Formula	Functional	Remark	Electron barrier [eV]
Nd₀.₉Al₀.₁Po₁.₀₅ on a 4H-SiC substrate	ML-r²SCAN with hybrid band edges	a learned potential made the glass; this method failed a lab check; 4f levels left out	0.11
Al₀.₇P₀.₃O₁.₃₁N₀.₃₃ on a 4H-SiC substrate	ML-r²SCAN with hybrid band edges	a learned potential made the glass; this method failed a lab check	1.74
amorphous Si1O1.22N0.52 on monolayer WSe2	ML-r²SCAN with hybrid band edges	a learned potential made the glass; this method failed a lab check	1.93
amorphous Si0.8Ba0.2O1.8 on Si	ML-r²SCAN with hybrid band edges	a learned potential made the glass; this method failed a lab check	2.32
Hf₀.₇Al₀.₃Se₁.₈₅ on a GaN substrate	ML-r²SCAN with hybrid band edges	a learned potential made the glass; this method failed a lab check	1.08
Hf₀.₆Y₀.₄O₁.₅₄P₀.₁₇ on a Si substrate	ML-r²SCAN with hybrid band edges	a learned potential made the glass; this method failed a lab check	1.70
amorphous Ca0.9Si0.1O1.1 on monolayer MoS2	ML-r²SCAN with hybrid band edges	a learned potential made the glass; this method failed a lab check	3.28
Mn₀.₄Sn₀.₆O₂ on a monolayer MoS₂ substrate	ML-r²SCAN with hybrid band edges	a learned potential made the glass; this method failed a lab check	-0.78
P₂S₅ on a monolayer MoS₂ substrate	ML-r²SCAN with hybrid band edges	a learned potential made the glass; this method failed a lab check	1.67
Al₀.₈B₀.₂O₁.₅ on a GaN substrate	ML-r²SCAN with hybrid band edges	a learned potential made the glass; this method failed a lab check	3.06
Al₀.₉Si₀.₁O₁.₅₅ on a Si substrate	ML-r²SCAN with hybrid band edges	a learned potential made the glass; this method failed a lab check	1.62
La₀.₈Sc₀.₂O₁.₅ on a Si substrate	ML-r²SCAN with hybrid band edges	a learned potential made the glass; this method failed a lab check	1.83
amorphous Ga0.8La0.2O1.29N0.14 on GaN	ML-r²SCAN with hybrid band edges	a learned potential made the glass; this method failed a lab check	0.75
amorphous Hf0.8In0.2O1.9 on 4H-SiC	ML-r²SCAN with hybrid band edges	a learned potential made the glass; this method failed a lab check	-0.03
Ho₀.₇Al₀.₃O₀.₉₁N₀.₃₉ on a 4H-SiC substrate	ML-r²SCAN with hybrid band edges	a learned potential made the glass; this method failed a lab check; 4f levels left out	0.04
ErNbO₄ on a 4H-SiC substrate	ML-r²SCAN with hybrid band edges	a learned potential made the glass; this method failed a lab check; 4f levels left out	-0.24
P₂Sn₂O₅ on a 4H-SiC substrate	ML-r²SCAN with hybrid band edges	a learned potential made the glass; this method failed a lab check	1.49
amorphous Sm0.7Hf0.3O1.65 on Si	ML-r²SCAN with hybrid band edges	a learned potential made the glass; this method failed a lab check; 4f levels left out	1.65
Al₀.₉Lu₀.₁O₀.₉₁N₀.₃₉ on a GaN substrate	ML-r²SCAN with hybrid band edges	a learned potential made the glass; this method failed a lab check	1.85
Zr₀.₁Sn₀.₉O₂ on a monolayer MoS₂ substrate	ML-r²SCAN with hybrid band edges	a learned potential made the glass; this method failed a lab check	-1.19
AlYO₃ on a monolayer WS₂ substrate	ML-r²SCAN with hybrid band edges	a learned potential made the glass; this method failed a lab check	2.73
Be₂Lu₂O₅ on a GaN substrate	ML-r²SCAN with hybrid band edges	a learned potential made the glass; this method failed a lab check	1.94
Sr₀.₇Nb₀.₃O₁.₄₅ on a GaN substrate	ML-r²SCAN with hybrid band edges	a learned potential made the glass; this method failed a lab check	1.54
B₀.₆Al₀.₄O₀.₉₁N₀.₃₉ on a Ga₂AsP substrate	ML-r²SCAN with hybrid band edges	a learned potential made the glass; this method failed a lab check	2.84
Ti₀.₂Si₀.₈O₂ on a 4H-SiC substrate	ML-r²SCAN with hybrid band edges	a learned potential made the glass; this method failed a lab check	1.52
amorphous Ga2Sn2O7 on SiGe3	ML-r²SCAN with hybrid band edges	a learned potential made the glass; this method failed a lab check	-0.74
Zr₀.₈Y₀.₂O₁.₆₃N₀.₁₈ on a GaN substrate	ML-r²SCAN with hybrid band edges	a learned potential made the glass; this method failed a lab check	1.14
Sn₀.₉Ta₀.₁O₂.₀₅ on a 3C-SiC substrate	ML-r²SCAN with hybrid band edges	a learned potential made the glass; this method failed a lab check	-1.07
amorphous Ga0.9Dy0.1O1.5 on In2AsP	ML-r²SCAN with hybrid band edges	a learned potential made the glass; this method failed a lab check; 4f levels left out	1.07
amorphous Zr0.6Zn0.4O1.6 on Si	ML-r²SCAN with hybrid band edges	a learned potential made the glass; this method failed a lab check	1.02
amorphous Si0.7Sc0.3O1.85 on GaAs	ML-r²SCAN with hybrid band edges	a learned potential made the glass; this method failed a lab check	3.29
Al₀.₇Y₀.₃O₁.₅ on a monolayer WS₂ substrate	ML-r²SCAN with hybrid band edges	a learned potential made the glass; this method failed a lab check	2.33